Q: What does ML-r2SCAN give for triclinic Ag2AsS6V(001) surface [P-1] (from the bulk band edges)?
A: The ionization potential (IP) is 5.81 eV.

Q: What does ML-r2SCAN+rVV10 give for cubic Pt(111) on an orthorhombic BiGaO3(001) substrate, fit 2 (remark: this method failed a lab check)?
A: The interfacial work of separation is 1.27 J/m2.

Q: What does ML-r2SCAN+rVV10 give for hexagonal CdSe(11-20) on a tetragonal Ca4P2O(001) substrate (remark: this method failed a lab check)?
A: The interfacial work of separation is 0.78 J/m2.

Task: estimate the ML-r2SCAN with HSE06's shift result for melt-quenched amorphous Bi0.44Zr0.34Ti0.22O1.78 (remark: a learned potential made the glass; this method failed a lab check).
Answer: predicted Tauc bandgap Eg 3.68 eV